compound & symmetry & functional & m$_h$* [m₀] \\
\hline
Ca$_4$ZrN$_4$ (calcium zirconium nitride) & P$\bar{4}$3m & ML-r2SCAN meta-GGA & 3.3 \\
Na$_3$Y$_3$HfS$_8$ (sodium yttrium hafnium sulfide) & R$\bar{3}$m & ML-r2SCAN meta-GGA & 1.06 \\
Ba$_2$CuWO$_6$ (barium copper tungsten oxide) & I4/mmm & ML-r2SCAN+U & 1.86 \\
PbIn$_2$Br$_4$ (lead indium bromide) & C2/m & ML-r2SCAN+rVV10 & 0.52 \\
C$_6$H$_6$N$_4$O & P2$_1$/c & ML-r2SCAN meta-GGA & 6.1 \\
Zr(SiO$_3$)$_2$ & I$\bar{4}$ & ML-r2SCAN meta-GGA & 6.4 \\
Zn$_3$GeO$_5$ & P$\bar{6}$2m & ML-r2SCAN meta-GGA & 2.55 \\
KTiF$_5$ (potassium titanium fluoride) & P2$_1$/c & ML-r2SCAN meta-GGA & 22.0 \\
C$_{12}$H$_{20}$N$_{14}$Ba & P$\bar{1}$ & ML-r2SCAN+rVV10 & 14.8 \\
C$_2$H$_8$CaO$_6$P$_2$ & C2/c & ML-r2SCAN+rVV10 & 7.7 \\
AuTeI & P21/c & ML-r2SCAN+rVV10 & 1.07 \\
AlInGa4N6 & P2_1 & ML-r2SCAN+rVV10 & 1.46 \\